A fitted model's guesses for real and hypothetical materials (not first-principles results).

Task: estimate the ML-HSE06 + spin-orbit coupling result for a Ge₀.₉₆₈₇₅Sn₀.₀₃₁₂₅/GaAs₀.₃₇₅P₀.₂₅Sb₀.₃₇₅ heterostructure on a (110) Si₀.₂₅Ge₀.₇₅ substrate (remark: this method failed a lab check).
Answer: CBO (GaAs₀.₃₇₅P₀.₂₅Sb₀.₃₇₅ relative to Ge₀.₉₆₈₇₅Sn₀.₀₃₁₂₅) 0.2 eV